Machine-learning estimates, not calculations

monoclinic HfO2 (space group P21/c), interstitial Be next to interstitial O | surrogate HSE | binding energy of the complex (energy released on pairing) for (Beᵢ-Oᵢ)⁺³ from Beᵢ⁺² + Oᵢ⁺¹ -0.38 eV
3C-SiC (space group F-43m), C on Si's site next to interstitial Cr | surrogate HSE | binding energy of the complex (energy released on pairing) for (C_{Si}-Crᵢ)⁺³ from C_{Si}⁰ + Crᵢ⁺³ 1.86 eV
wurtzite AlN (space group P6₃mc, No. 186), complex of N on the Al site and substitutional Sc on the Al site | estimated HSE | binding energy of the complex (energy released on pairing) for (N_{Al}-Sc_{Al})⁻¹ from N_{Al}⁻¹ + Sc_{Al}⁰ 0.64 eV
monoclinic ZrO₂, complex of substitutional As on the Zr site and substitutional Si on the O site | ML-HSE | binding energy of the complex (energy released on pairing) for (As_{Zr}-Si_{O})⁺⁷ from As_{Zr}⁺¹ + Si_{O}⁺⁶ 0 eV